Calculated results with some random noise added

β-Ga2O3, substitutional S on the O sublattice paired with a H atom at an interstitial site
functional: approximate HSE06
remark: at or just beyond a band edge in HSE06
transition level above valence band (+1/-1): 4.47 eV

4H-SiC in P63mc, C on Si's site next to P on Si's site
functional: approximate HSE06
energy gain upon C_Si(0) + P_Si(+1) → C_Si–P_Si(+1): 0.1 eV

CuAu-I ordered InGaAs2, Te on the As site paired with a missing As atom, an ordered alloy
functional: approximate HSE06
transition level above valence band (+2/0): 0.62 eV

litharge-type SnO, Mn_int in the +2 charge state, unpaired electrons: 5
functional: approximate r2SCAN
kinetic barrier to long-range diffusion (within the (0 0 1) plane): 0.54 eV

ZnS in F-43m, interstitial Ag in charge state +1, zinc-blende
functional: approximate r2SCAN
migration enthalpy (in all three dimensions): 0.36 eV

2H-WSe2, V_W vacancy beside P at a Se site
functional: approximate HSE06
remark: P_Se–v_W(0) can rearrange into a lower defect; P_Se–v_W can rearrange into a lower defect
0/-1 level, VBM-referenced: 0.13 eV

tetragonal SrTiO3, Sc on Ti's site next to interstitial H
functional: approximate HSE06
remark: sensitive to the host's soft mode; the perfect host can distort, which the reference lacks
complex binding energy with E_F at the conduction band's bottom: 0.07 eV

α-Al2O3 in R-3c, La substituting for Al and a vacancy on the Al sublattice on neighbouring sites
functional: approximate HSE06
remark: La_Al–v_Al(+2) can rearrange into a lower defect; the host may rearrange around La_Al–v_Al(+2); La_Al–v_Al can rearrange into a lower defect; v_Al(+3) can rearrange into a lower defect; the host may rearrange around v_Al(+3); v_Al can rearrange into a lower defect
binding energy (positive if they attract) (Fermi level at the valence band's top): 0.62 eV

rock-salt MgO, 1NN complex of H at an interstitial site with one Al atom in place of a host Mg atom
functional: approximate HSE06
binding energy of the +2 complex: -0.23 eV

LaAlO3, Cu_i carrying total charge +1, rhombohedral
functional: approximate r2SCAN
hopping barrier for long-range diffusion (in all three dimensions): 0.88 eV

α-quartz SiO2, nearest-neighbour configuration of substitutional Zr on the Si site and an interstitial Cu atom
functional: approximate HSE06
binding energy (positive if they attract) (Zr_Si(0) + Cu_i(+2) → Zr_Si–Cu_i(+2)): 0.61 eV

rutile GeO2, V_Ge-H_i pair
functional: approximate HSE06
remark: v_Ge–H_i can rearrange into a lower defect; v_Ge(-4) may not be converged; v_Ge can rearrange into a lower defect
energy gain upon v_Ge(-4) + H_i(+1) → v_Ge–H_i(-3): 3.24 eV

monoclinic HfO2, vacancy on the Hf sublattice and the S_O substitutional defect side by side
functional: approximate HSE06
remark: S_O–v_Hf can rearrange into a lower defect
-2/-4 thermodynamic level (from VBM): 3.36 eV

diamond-cubic Ge in Fd-3m, Sb_Ge-O_i pair
functional: approximate HSE06
binding energy with pair and constituents neutral: -0.16 eV

zinc-blende InP, nearest-neighbor pair of Si on the In site and Se replacing a P atom
functional: approximate HSE06
binding energy (positive if they attract) (between neutral defects): -0.2 eV

HfZrO4 in Pc, nearest-neighbor pair of a Si atom occupying a Hf site and substitutional Sc on the Hf sublattice, an ordered alloy
functional: approximate HSE06
remark: some electrons of Sc_Hf–Si_Hf(-2) may be the host's own
binding energy (positive if they attract) (Sc_Hf(-1) + Si_Hf(-1) → Sc_Hf–Si_Hf(-2)): 0.21 eV